Machine-learning estimates, not calculations

At the ML-predicted r2SCAN+rVV10 level, a film of hcp Er(0001) on B2 TbMg(110) shows an ideal work of separation (W_sep) of 2.1 J/m2.
At the ML-predicted r2SCAN+rVV10 level, a film of rhombohedral Ni3S2(01-12) on tetragonal WB(001) shows an ideal work of separation (W_sep) of 3.58 J/m2.
According to ML-predicted r2SCAN+rVV10, Fm-3m Al(100) on R-3m NaInSe2(01-12) (remark: this method failed a lab check: work of separation) has an ideal work of separation (W_sep) of 0.56 J/m2.
At the ML-predicted r2SCAN+rVV10 level, P6/mmm MgB2(10-11) on Im-3m W(111) shows an ideal work of separation (W_sep) of 3.54 J/m2.